Ta4LiNaO11 (R-3c, rhombohedral); ML-r²SCAN; electron effective mass: 1.45 m_e
Ti2Al2BaO8 (P-3, trigonal); ML-r²SCAN; electron effective mass: 9.5 m_e
Sr3VO5 (I-42d); ML-r2SCAN+U; electron effective mass: 5.0 m_e
CaMgCr2P4O14 (P21/c); ML-r2SCAN+U; electron effective mass: 15.9 m_e